According to ML-r²SCAN+rVV10, LuTaO4(010) with a Cs2S3(110) overlayer (remark: this method failed a lab check) has a work of separation (WoS) of 0.31 J/m².
At the ML-r2SCAN meta-GGA level, the (001) surface of K2CaSb2O7 [I4/mmm] shows an ionization energy of 4.27 eV.
According to ML-r²SCAN+rVV10, a (010) slab of orthorhombic MgIn2Au2Se5 [#72] has a surface formation energy of 0.32 J/m².
At the ML-r2SCAN meta-GGA level, a (310) slab of cubic LaMgZn2 [#225] shows a surface formation energy of 1.02 J/m².
At the ML-r2SCAN meta-GGA level, monoclinic Nd5CSe5 [#12] (remark: 4f levels left out) shows a predicted energy band gap of 0.00 eV.
According to ML-r²SCAN with HSE06 band edges, the Sr_Cd defect in rhombohedral Cd2SrWO6 [#148] (in the growth that favours it most) (remark: further charges may be stable) has a defect formation energy with E_F halfway between the VBM and CBM of 0.48 eV.
At the ML-r²SCAN+rVV10 level, monoclinic NiV2Te6 [#12] shows a bulk modulus K of 34.1 GPa.
At the ML-HSE06 hybrid DFT level, the F_O defect in monoclinic CaO2 [#15] (remark: further charges may be stable) shows a donor level (1+/0) above E_v of 1.14 eV.
At the ML-r2SCAN meta-GGA level, CaTi3C4 [Cmmm] shows a bulk modulus K of 185 GPa.
According to an ML model of a dielectric-dependent hybrid with spin–orbit coupling, the Ba0.5Sr0.5HfO3/CaZr0.75Ti0.25O3 interface, strained to PbTiO3 (001) (remark: this method failed a lab check) has a conduction band lineup (CaZr0.75Ti0.25O3 measured from Ba0.5Sr0.5HfO3) of -0.87 eV.
According to ML-r²SCAN with HSE06 band edges, the In_Cd defect in tetragonal CdIn2SiP4 [#121] (remark: further charges may be stable) has a donor level (1+/0) above E_v of 1.98 eV.
At the ML-HSE06 hybrid DFT level, monoclinic MgMn2Br6 [#12] shows a predicted energy band gap of 4.48 eV.
At the ML-r²SCAN+rVV10 on a learned potential's paths level, Te_i diffusion in cubic MgCd7Te8 [#216] (path: the easiest) shows a diffusion barrier of 0.19 eV.
According to ML-r²SCAN+rVV10, a-WBON (19.1 at.% W, 15.6 at.% B, 34.6 at.% O and 30.7 at.% N) (remark: a learned potential made the glass) has an E-modulus of 102 GPa.
According to ML-r²SCAN+rVV10, amorphous Te86Hf14 oxide (remark: a learned potential made the glass) has a formation energy relative to the pure elements of -1.45 eV atom⁻¹.
According to ML-HSE06 hybrid DFT, the Zn_i defect in tetragonal ZnCN2 [#131] (remark: further charges may be stable) has a donor level (1+/0) above E_v of 2.30 eV.
At the ML-HSE06 with spin–orbit coupling level, the InAs0.8125Sb0.1875/AlSb interface, strained to GaSb (001) (remark: this method failed a lab check) shows a valence band lineup (InAs0.8125Sb0.1875 measured from AlSb) of 0.01 eV.
According to ML-r2SCAN meta-GGA, a (103) slab of tetragonal Cu2GaBS4 [#82] has a surface formation energy of 0.61 J/m².
At the ML-r²SCAN+rVV10 level, single-layer HfS2 supported on Ti(0001) shows an ideal work of separation (unrelaxed) of 3.16 J/m².
According to ML-r²SCANh, trigonal BaHgO2 [#152] (remark: without LO-TO splitting) has a highest optical phonon frequency at Γ of 640 cm⁻¹.
According to ML-r²SCAN+U, Mg11V5O16 [Pm] (remark: without LO-TO splitting) has a highest optical phonon frequency at Γ of 630 cm⁻¹.
According to ML-r²SCAN+rVV10, cubic Fr2ReBr6 [#225] has a heat of formation of -1.27 eV atom⁻¹.
At the ML-r2SCAN meta-GGA level, a (100) slab of orthorhombic SiC [#58] shows an ionization energy of 5.59 eV.
According to ML-r²SCAN with HSE06 band edges, the Fe_W defect in orthorhombic WMoO6 [#38] (remark: further charges may be stable) has a donor level (1+/0) above E_v of 0.62 eV.